- YAlSiO₅ (Pbam), neutral vacancy on the Si sublattice, μ_Si at the Si-rich limit: ML-r2SCAN meta-GGA formation enthalpy 14.0 eV
- AsSb₃S₆ (P2₁/m), neutral vacancy on the Sb sublattice, μ_Sb at the Sb-rich limit: ML-r2SCAN+rVV10 formation enthalpy 1.4 eV
- ScAgSn (P6₃mc), neutral vacancy on the Sn sublattice, μ_Sn at the Sn-rich limit: ML-r2SCAN+rVV10 formation enthalpy 3.0 eV
- CuNi₃O₆ (R3), neutral vacancy on the O sublattice, μ_O at the O-rich limit: ML-r2SCAN meta-GGA formation enthalpy 1.8 eV
- Mo5Al22 (Fdd2), neutral Mo vacancy, Mo-rich: ML-r2SCAN meta-GGA formation enthalpy 2.7 eV
- SrPd2Ge (Pnma), neutral Pd vacancy, Pd-rich: ML-r2SCAN meta-GGA formation enthalpy 1.3 eV
- Li₂CaGeSO₃ (I4̄2m), neutral vacancy on the S sublattice, μ_S at the S-rich limit: ML-r2SCAN meta-GGA formation enthalpy 3.3 eV
- ScHf₂O₆ (P6̄2m), neutral vacancy on the O sublattice, μ_O at the O-rich limit: ML-r2SCAN meta-GGA formation enthalpy -0.5 eV
- Ce3Mg9Pt32Au4 (P4/mmm), neutral Ce vacancy, Ce-rich: ML-r2SCAN meta-GGA formation enthalpy 5.5 eV
- Sc₂TeS₂ (Immm), neutral vacancy on the S sublattice, μ_S at the S-rich limit: ML-r2SCAN+rVV10 formation enthalpy 4.3 eV
- Mo2Re2N (R-3m), neutral Re vacancy, Re-rich: ML-r2SCAN meta-GGA formation enthalpy 1.8 eV
- Li₂ZnTiO₄ (I4̄2m), neutral vacancy on the O sublattice, μ_O at the O-rich limit: ML-r2SCAN meta-GGA formation enthalpy 5.6 eV
- Li₂MgSiS₄ (P2), neutral vacancy on the S sublattice, μ_S at the S-rich limit: ML-HSE06+D3 formation enthalpy 3.4 eV
- CuPdO2 (R-3m), neutral O vacancy, O-rich: ML-r2SCAN+U formation enthalpy 2.7 eV
- TePtF₆ (P1̄), neutral vacancy on the Te sublattice, μ_Te at the Te-rich limit: ML-r2SCAN meta-GGA formation enthalpy 3.8 eV
- CaZr(BO₃)₂ (R3̄), neutral vacancy on the O sublattice, μ_O at the O-rich limit: ML-HSE06 hybrid DFT formation enthalpy 6.7 eV
- BaCu2S2 (I41/amd), neutral S vacancy, S-rich: ML-r2SCAN+rVV10 formation enthalpy 3.4 eV
- Mg15PoS14 (P-3m1), neutral S vacancy, S-rich: ML-r2SCAN meta-GGA formation enthalpy 4.6 eV
- Ti₈CN₃ (C2/m), neutral vacancy on the C sublattice, μ_C at the C-rich limit: ML-r2SCAN meta-GGA formation enthalpy 2.7 eV
- Cs₂AcNpO₆ (Fm3̄m), neutral vacancy on the Cs sublattice, μ_Cs at the Cs-rich limit: ML-r2SCAN meta-GGA formation enthalpy 4.5 eV
- Rb₂HfTeO₆ (Fm3̄m), neutral vacancy on the Rb sublattice, μ_Rb at the Rb-rich limit: ML-r2SCAN meta-GGA formation enthalpy 5.4 eV
- Y₇AgAu₂ (Pn3̄), neutral vacancy on the Y sublattice, μ_Y at the Y-rich limit: ML-r2SCAN meta-GGA formation enthalpy 1.6 eV
- PuF₄ (I4/mmm), neutral vacancy on the Pu sublattice, μ_Pu at the Pu-rich limit: ML-r2SCAN+rVV10 formation enthalpy 15.8 eV
- Ta5Ni5Rh9 (I4/m), neutral Ni vacancy, Ni-rich: ML-r2SCAN meta-GGA formation enthalpy 1.9 eV